{"compound": "monoclinic Zn₂Si₂SbAs₃", "space_group": "No. 5", "system": "hydrogen at an interstitial site (Hᵢ), in the growth that favours it most", "method": "ML-r2SCAN with HSE06 band edges", "remark": "further charges may be stable", "formation energy with the Fermi level at midgap [eV]": 1.68}
{"compound": "cubic Y₂GeTe₄", "space_group": "No. 227", "system": "hydrogen at an interstitial site (Hᵢ), in the growth that favours it most", "method": "ML-r2SCAN+rVV10 with HSE06 band edges", "remark": "further charges may be stable", "formation energy with the Fermi level at midgap [eV]": 1.24}
{"compound": "ZnAs2", "space_group": "P21/c", "system": "S on As's site, in the growth that favours it most", "method": "ML-r2SCAN with HSE06 band edges", "remark": "further charges may be stable", "formation energy with the Fermi level at midgap [eV]": 1.56}
{"compound": "Li2MgSi", "space_group": "P-43m", "system": "Gd on Mg's site, in the growth that favours it most", "method": "ML-r2SCAN with HSE06 band edges", "remark": "further charges may be stable", "formation energy with the Fermi level at midgap [eV]": 0.94}
{"compound": "CaMgSi2O6", "space_group": "C2/c", "system": "P on Si's site, in the growth that favours it most", "method": "ML-r2SCAN with HSE06 band edges", "remark": "further charges may be stable", "formation energy with the Fermi level at midgap [eV]": 0.45}
{"compound": "triclinic Sb₈Se₃S₉", "space_group": "No. 2", "system": "sodium at an interstitial site (Naᵢ)", "method": "an ML model of the study of a defect (r2SCAN+rVV10, against HSE06's band edges)", "remark": "further charges may be stable", "ΔEf of the defect at midgap under optimal growth conditions for its formation [eV]": 0.67}
{"compound": "tetragonal Ag₂La₂O₂TeSe", "space_group": "No. 99", "system": "magnesium incorporated on the silver sublattice (Mg_Ag), in the growth that favours it most", "method": "ML-r2SCAN with HSE06 band edges", "remark": "further charges may be stable", "formation energy with the Fermi level at midgap [eV]": 1.46}
{"compound": "Mg4CdS5", "space_group": "I4/m", "system": "P on S's site", "method": "an ML model of the study of a defect (r2SCAN, against HSE06's band edges)", "remark": "further charges may be stable", "ΔEf of the defect at midgap under optimal growth conditions for its formation [eV]": 1.29}